At the ML-r²SCAN level, the point defect V$_{Y}^{0}$ in hexagonal Y$_3$CN (P-62m, #189) (yttrium chemical potential at its upper limit) shows a formation enthalpy of 2.84 eV.
At the ML-r2SCAN+rVV10 level, tetragonal Sr$_8$HgBi$_5$ (I-4, #82) shows a ΔE$_f$ of -1.04 eV/atom.
At the ML-r²SCAN level, the orthorhombic Ca$_2$Pd$_3$Mg$_4$(101) surface (Fmmm, #69) shows a surface energy per unit area of 0.91 J/m².
According to ML-r2SCAN+rVV10, monolayer WS2 on AuIn2(111) has a rigid work of separation of 0.40 J/m².
According to ML-HSE, the point defect Sm$_{S}$ in monoclinic SmScS$_3$ (P2$_1$/m, #11) (remark: further charges may be stable; 4f levels left out) has a (-/0) defect level above the top of the valence band of 1.84 eV.
According to ML-r²SCAN, Cr in the Ta matrix (T = 900 K) has a Gibbs energy of GB segregation of -0.61 eV.
At the ML-HSE06+SOC level, In0.6875Ga0.3125As0.875Sb0.125/In0.4375Ga0.5625As0.3125Sb0.6875 on InP(001) (remark: this method failed a lab check) shows a valence band offset ΔE$_v$ (positive if lower in In$_{0.4375}$Ga$_{0.5625}$As$_{0.3125}$Sb$_{0.6875}$) of -0.51 eV.
At the ML-r2SCAN+rVV10 level, the orthorhombic SrHfSnS$_5$(001) surface (Imma, #74) (from the bulk band edges) shows a VBM depth below vacuum of 5.83 eV.
According to ML-r2SCAN with HSE06 band edges, O-terminated diamond(001) covered by Mg$_2$Er (remark: this method failed a lab check; 4f levels left out) has an electron barrier height of 3.88 eV.
At the ML-r2SCAN on a learned potential's paths level, La vacancy hopping in orthorhombic La$_2$C (Cmce, #64) (path: the easiest) shows a barrier height for migration of 0.64 eV.
At the ML-HSE level, Sr6DyFe(BO3)6 (R-3) (remark: 4f levels left out) shows an estimated bandgap of 3.90 eV.
At the ML-r2SCAN+rVV10 level, orthorhombic CaMg$_5$SiSb$_5$ (Cmce, #64) shows a hole mass of 0.62 mₑ.